Machine-learning estimates, not calculations

The (Lu_Hf + Mg_Hf) complex in monoclinic hafnium(IV) oxide (P2_1/c, No. 14) was studied in surrogate hybrid DFT (HSE06), where its E_bind (Lu_Hf^{0} + Mg_Hf^{+} → (Lu_Hf-Mg_Hf)^{+}, positive = bound) equals 0.76 eV.